These notes report only estimates from a machine-learned model of what the named methods would give, not calculations or measurements. Some random noise has been added.

If you need the best-site segregation energy (interface minus semiconductor interior) for an interstitial Co atom at the Au (fcc)/Si(001) interface (remark: an idealized interface), ML-predicted r2SCAN gives -0.9 eV.
Evaluating the relaxed work of separation (cost per unit area of detaching the film, with the impurity on the more favourable face) for a layer of Cu(001) on a substrate of TiO2-ended cubic perovskite-type BaTiO3(001) with 0.62 ML of S sandwiched between them (remark: not checked against measurements) with ML-predicted r2SCAN gives 0.2 J/m2.
The value we adopt for the ML-predicted HSE06 defect binding energy (pair and separate parts all uncharged, positive means bound) of an interstitial Mo atom with an interstitial H atom as its nearest neighbour in CaF2 is 1.2 eV.
Within the ML-predicted HSE06 approximation, the neutral-pair binding energy (positive when the pair is more stable than its separate neutral parts) for a defect pair in HfZrO4 (Pc) with an extra Ag atom between lattice sites next to substitutional Mn on the Hf site takes the value about 5.3 eV.
In this work, the work of separation for the interface between Pd(111) and HfO2(111) (baddeleyite structure) containing N at 0.27 monolayer coverage (remark: this method failed a lab check: a work of adhesion's change between two substrates) at the ML-predicted r2SCAN+rVV10 level is about 0.66 J/m².
Evaluating the defect-pair binding energy (all species neutral, positive for attraction) for interstitial Nb adjacent to interstitial Cu in bulk 2H-WS2 with ML-predicted HSE06 gives 2.1 eV.
For B on a host lattice site located at the SiGe(001)/Re boundary (remark: an idealized interface), we find the ML-predicted r2SCAN bulk-to-interface transfer energy (dopant energy at the best interface site minus that in the semiconductor) to be -1.45 eV.
If ML-predicted r2SCAN is used for an interstitial Mn atom at the interface between ZrVSi and Si(001) (remark: an idealized interface), the resulting minimum segregation energy (interface minus semiconductor interior, at the most favourable site) is about -2.27 eV.
The ML-predicted r2SCAN data give the work of separation after relaxation for the Pd(111)/TiN(001) (rock salt structure) boundary decorated with 11.2 S atoms per square nanometre (remark: not checked against measurements) as about 0.77 J/m2.
Note that the ML-predicted r2SCAN+rVV10 work of separation (relaxed, with the impurity staying on whichever surface gives the lower energy) for an interface holding F impurities at 1.9e14 cm⁻² between Pt(001) and α-cristobalite-type SiO2(111) (remark: this method failed a lab check: a work of adhesion's change between two substrates) is 0.7 J/m2.
Entry for Cu2O (Pn-3m) containing substitutional N on the O site and a single As atom replacing O as nearest neighbours: ML-predicted HSE06 defect binding energy (pair and separate parts all uncharged, positive means bound) = about 0.0 eV.
System: Pb(111) deposited over Cl at 0.43 monolayer coverage on Zr-ended 211 MAX-type Zr2SnC(0001) (remark: this method has passed no lab check, and failed one on pairs that react); functional: ML-predicted r2SCAN+rVV10; relaxed adhesion energy (work per area to split the interface, minimized over which surface keeps the impurity): 1.3 J/m2.
Q: What is the ML-predicted r2SCAN relaxed adhesion energy (work per area to split the interface, minimized over which surface keeps the impurity) for Sr(111)/TaN-ended Ta2N(-12-11) (ε-Fe2N structure) with S impurities at 2.9e14 cm⁻² between film and substrate (remark: not checked against measurements)? A: about 1.5 J/m2.
